Machine-learning estimates for materials that may not exist (not calculations):

| compound | space group | theory | vibrational free energy at 298 K [meV per atom] |
|---|---|---|---|
| Na3Sc2B3O9 | P-421c, No. 114 | ML-r²SCAN | 65 |
| Li2GeN2 | P-1, No. 2 | ML-r²SCAN+rVV10 | 65 |
| MnMgBa2O4 | P2/m, No. 10 | ML-r²SCAN+U | 5 |
| CuLaO | P4/nmm, No. 129 | ML-r²SCAN | -24 |